Surrogate-model predictions for known or invented materials:

We ran ML-r²SCAN+rVV10 shifted to the HSE06 gap on Ga₂AsPS₈ (space group P2₁, #4) and found that its onset of direct absorption at 10 per μm is 3.5 eV. We ran ML-r²SCAN+rVV10 shifted to the HSE06 gap on C₈H₂₄Br₂N₄ (space group P2₁/c, #14) and found that its onset of direct absorption at 10 per μm is 6.8 eV.